Surrogate-model predictions

1. I41/amd Mo2N(001) on Cmc21 BaZnF4(010): surrogate r²SCAN+rVV10 (remark: this method failed a lab check: work of separation) W_sep 0.8 J/m2
2. platinum silicide (101) (Pnma)/platinum manganese (110) (P4/mmm) interface: surrogate r²SCAN+rVV10 W_sep 3.44 J/m2
3. PrHg(110) (Pm-3m)/lutetium pyrosilicate (110) (C2/m) interface: surrogate r²SCAN+rVV10 (remark: this method failed a lab check: work of separation) W_sep 1.02 J/m2
4. I4/mmm TiAl3(112) on Imm2 Cu2GeTe3(101): surrogate r²SCAN+rVV10 W_sep 1.64 J/m2
5. strontium pyrotantalate (010) (Cmcm)/cobalt(II,III) oxide (110) (Fd-3m) interface: surrogate r²SCAN+rVV10 W_sep 1.32 J/m2
6. MgPd(111) (Pm-3m)/praseodymium hexaboride (111) (Pm-3m) interface: surrogate r²SCAN+rVV10 W_sep 2.01 J/m2
7. InGaAs2(100) (P-4m2) [zincblende (110)]/strontium hafnate (001) (Pnma) interface: surrogate r²SCAN+rVV10 W_sep 1.28 J/m2
8. Nb3B4(001) (Immm)/sodium iodide (100) (Fm-3m) interface: surrogate r²SCAN+rVV10 (remark: this method failed a lab check: work of separation) W_sep 0.7 J/m2